Q: What does ML-r2SCAN+U give for CoMnF6 (#148)?
A: The phonon free energy at 100 K is 56.9 meV atom⁻¹.

Q: What does ML-r2SCAN give for CuMn5Se8 (#216)?
A: The elastic tensor component C44 is 29.7 GPa.

Q: What does ML-r2SCAN+rVV10 and r2SCAN give for RbDySiS4 (#19)?
A: The wavenumber ν̃ of the most intense IR line is 496 1/cm.

Task: estimate the ML-r2SCAN result for La2Co4GeSi3 (#99).
Answer: transverse acoustic velocity 3.26 km s⁻¹

Q: What does ML-r2SCAN shifted to the HSE06 gap give for FrTaB2O6 (#31)?
A: The Abbe value is 38.2.

Task: estimate the ML-r2SCAN result for Ba6LaGa(BO3)6 (#6).
Answer: electronic polarizability 45.0 Å³ per formula unit

Q: What does ML-r2SCAN give for Sr(N3)Br (#11)?
A: The Poisson's ratio (μ) is 0.281.

Task: estimate the ML-HSE06 result for Gd8Bi2Mo6W6O45 (#4).
Answer: predicted SOC-corrected band gap 1.84 eV

Task: estimate the ML-r2SCAN shifted to the HSE06 gap result for LiSiPS (#29).
Answer: α_dir(589 nm) 0.0 per μm

Q: What does ML-r2SCAN give for HfZr2Ge (#123)?
A: The universal anisotropy factor A_U is 1.78.

Q: What does ML-r2SCAN+U give for a neutral vacant oxygen site in Li5Zn2Fe5O12 (#8)?
A: The change in net spin moment caused by a single vacancy is -0.001 μ_B.

Task: estimate the ML-HSE06 result for Li2AcAlS4 (#152).
Answer: optical index n 2.14

Task: estimate the ML-r2SCAN+rVV10 and r2SCAN result for BaCa2Se3 (P-3m1).
Answer: electron-polaron binding energy E_b 48 meV

Q: What does ML-r2SCAN+rVV10 give for hexagonal Y5Ge3(10-10) on top of rock-salt GdSb(100)?
A: The work function difference (Y5Ge3 minus GdSb) is -1.00 eV.

Q: What does ML-r2SCAN give for Sc4Al8GaSb3Au16 (#35)?
A: The reflectivity (450 nm) is 57.6 %.

Task: estimate the ML-r2SCAN with HSE06 band edges result for As vacancy in AlAs (F-43m) (in the growth that favours it most) (remark: further charges may be stable).
Answer: defect formation energy at the valence band maximum (q = -1) 4.63 eV

Task: estimate the ML-r2SCAN+rVV10 shifted to the HSE06 gap result for C12H11BrN4O (#2).
Answer: α_dir(589 nm) 0.0 per μm

Task: estimate the ML-r2SCAN+rVV10 result for Rb2KAlCl6 (#2).
Answer: cohesive energy of the solid 3.58 eV/atom

Task: estimate the ML-r2SCAN result for Ti2Ag4Ga5 (#71).
Answer: minimum plasma energy ħω_p 2.42 eV

Task: estimate the ML-r2SCAN result for Fr2KCrH6 (#164).
Answer: density ρ 4.15 g/cm3

Task: estimate the ML-r2SCAN+U result for NiAlF6 (#148).
Answer: maximum longitudinal phonon frequency at the Gamma point 718 1/cm

Q: What does ML-r2SCAN+rVV10 give for La5P4S (#71)?
A: The elastic tensor component C44 is 45.5 GPa.

Q: What does ML-r2SCAN give for SrAg3Al3 (P21/m)?
A: The average interband ε₂ between 800 and 2500 nm is 46.5.

Task: estimate the ML-r2SCAN+rVV10 result for CsAgSe (#139) (evaluated at temperature T = 300 K).
Answer: percent of heat-carrying phonon scattering due to four-phonon processes 17.9